Machine-learning estimates:

ML-r2SCAN run on SnCaSr2S4O14 in R3m, (11-20) face finished: IP = 6.3 eV
ML-r2SCAN run on Na4TeO5 in P4_2/mnm, (100) face finished: IP = 4.5 eV